crystal, symmetry, case, method, remark, result
La3Cu9Sb4As4O4, P21/c, -, "ML-r2SCAN, quasi-harmonic to first order", -, average linear CTE at 300 K (r2SCAN) 14 ×10⁻⁶ K⁻¹
strontium nitride bromide, R3̄m, -, ML-HSE, -, electronic contribution to the dielectric constant 4.3
Y2MnAl2Bi2Rh4, Cm, -, ML-GGA-PBEsol, -, ρ(300 K) 69 micro-ohm cm
"Hf₃Si₂(111)/PtSi(101) interface, fit 3", -, -, ML-r2SCAN+rVV10, this method failed a lab check, work of separation 3.8 J/m^2
TiTa₂Si₆, C222, (131) surface, ML-r²SCAN, -, electron work function 4.2 eV
TiPtGa, P6₃/mmc, -, ML-r²SCAN, without LO-TO splitting, highest Γ-point phonon frequency 266 cm^-1
cubic C(100)/HgI₂(001) interface, -, -, ML-r2SCAN+rVV10 with HSE06 band edges, -, valence band discontinuity ΔEv (positive if higher in C) -0.5 eV
Fd-3m MgCu2(110) on R3m BaTiO3(11-20), -, -, ML-r2SCAN+rVV10 with HSE06 band edges, this method failed a lab check, electron Schottky barrier 0.2 eV
Li₂Cu₃Ge, R3̄m, -, ML-r²SCAN, -, modulus of elasticity in shear 44 GPa
Ni₃C(101̄4)/CaO(100) Schottky contact, -, -, ML-r2SCAN+rVV10 with HSE06 band edges, this method failed a lab check, electron Schottky barrier 2.1 eV
amorphous Zn46Mo36Zr18 oxide, -, -, ML-r2SCAN with HSE06's shift, a learned potential made the glass; this method failed a lab check, estimated E_Tauc 4.0 eV
lithium perchlorate, Pnma, "Li interstitial migration, ion charge: 3, path: the easiest", ML-r2SCAN on a learned potential's paths, -, diffusion barrier 0.3 eV